* orthorhombic Y2(SeO4)3 (Pbcn, #60): ML-DFT-r2SCAN hole mass (along c) 10.5 m_e
* orthorhombic Cs2SrTe2 (Ibam, #72): ML-r2SCAN+rVV10 hole mass (along c) 1.03 m_e
* orthorhombic CsGa7Te9 (Pmmn, #59): ML-r2SCAN+rVV10 hole mass (along c) 2.16 m_e
* Li3Sc3ZrS8 (R-3m): ML-DFT-r2SCAN hole mass (along c) 2.44 m_e
* rhombohedral Li3LaTe3 (R-3, #148): ML-r2SCAN+rVV10 hole mass (along c) 0.66 m_e
* trigonal KRbPb2As2 (P3m1, #156): ML-r2SCAN+rVV10 hole mass (along c) 0.36 m_e
* orthorhombic Tl2CuSi2AgS8 (Cmmm, #65): ML-DFT-r2SCAN hole mass (along c) 2.40 m_e
* rhombohedral Mg2In3CrO8 (R-3m, #166): ML-DFT-r2SCAN hole mass (along c) 10.0 m_e
* Cs2Na2ThO4 (C2/m): ML-DFT-r2SCAN hole mass (along c) 4.9 m_e
* monoclinic K2Hf4Ti2O13 (C2/m, #12): ML-DFT-r2SCAN hole mass (along c) 8.8 m_e
* SrCu2Se2 (Fddd): ML-DFT-r2SCAN hole mass (along c) 1.23 m_e
* monoclinic Rb2Be3GeP4 (Cm, #8): ML-DFT-r2SCAN hole mass (along c) 1.69 m_e